At the ML-DFT (r2SCAN) level, a neutral Y vacancy in yttrium zinc oxide (Y2ZnO) (P4/nmm) (Y-rich growth conditions) shows an energy of formation of 1.7 eV.
According to ML-DFT (r2SCAN), a neutral Pd vacancy in Hf3Pd5 intermetallic (Pbam) (Pd-rich growth conditions) has an energy of formation of 2.2 eV.
At the ML-DFT (r2SCAN) level, a neutral La vacancy in La6BiO12 (R-3) (La-rich) shows an energy of formation of 11.6 eV.
At the ML-DFT (r2SCAN) level, a neutral vanadium vacancy in Ta3V3Ir2 intermetallic (Pmm2) (V-rich growth conditions) shows an energy of formation of 3.1 eV.
According to ML-r2SCAN+rVV10, a neutral Te vacancy in Na4Si2Te5 (P-1) (Te-rich growth conditions) has an energy of formation of 1.7 eV.
According to ML-r2SCAN+rVV10, a neutral Sn vacancy in lanthanum tin arsenide (La3SnAs) (Pnma) (Sn-rich growth conditions) has an energy of formation of 3.4 eV.
At the ML-r2SCAN+rVV10 level, a neutral Se vacancy in NaPSe2 (Imma) (Se-rich growth conditions) shows an energy of formation of 1.1 eV.
At the ML-DFT (r2SCAN) level, a neutral Mn vacancy in Zr2Mn2C3 (C2/m) (Mn-rich) shows an energy of formation of 2.5 eV.
According to ML-DFT (r2SCAN), a neutral Mg vacancy in ScMgIn intermetallic (P-62m) (Mg-rich growth conditions) has an energy of formation of 1.3 eV.
According to ML-DFT (r2SCAN), a neutral Ti vacancy in Hf4Ti14V7Cu3Sb8 (C2) (Ti-rich growth conditions) has an energy of formation of 0.6 eV.
At the ML-r2SCAN+rVV10 level, a neutral Hg vacancy in Th4RhHg intermetallic (I422) (Hg-rich growth conditions) shows an energy of formation of 1.8 eV.
According to ML-r2SCAN+rVV10, a neutral N vacancy in scandium gallium nickel nitride (Sc3Ga6NiN8) (F222) (N-rich growth conditions) has an energy of formation of 1.7 eV.